Machine-learning estimates, not calculations

Crystal & Method & Remark & Separation work [J m-2] \\
\hline
β-BeO$_2$H$_2$(101) deposited on hexagonal BeO(10$\bar{1}$0) & ML-predicted r²SCAN+rVV10 & - & 1.09 \\
NaCl-type HoS(100) deposited on rhombohedral MgCN$_2$(11$\bar{2}$0) & ML-predicted r²SCAN+rVV10 & this method failed a lab check: work of separation & 0.81 \\
Fd-3m LuIr2(100) on I-42m Cu2HgGeS4(001) & ML-predicted r²SCAN+rVV10 & this method failed a lab check: work of separation & 2.69 \\
L12 Ni$_3$Si(111) deposited on cubic LaPd$_3$(100) & ML-predicted r²SCAN+rVV10 & - & 3.46 \\
tetragonal CdZnTe$_2$(100) [zincblende (110)] deposited on cubic KHgF$_3$(100) & ML-predicted r²SCAN+rVV10 & - & 1.1 \\
α-Th(111) deposited on orthorhombic Sr$_2$Ge(100) & ML-predicted r²SCAN+rVV10 & this method failed a lab check: work of separation & 0.95 \\
Pm-3m TmAu(111) on Cmc21 Si2N2O(010) & ML-predicted r²SCAN+rVV10 & this method failed a lab check: work of separation & 3.11 \\
hexagonal NbN(10$\bar{1}$1) deposited on AlB2-type YSi$_2$(11$\bar{2}$0) & ML-predicted r²SCAN+rVV10 & - & 2.82 \\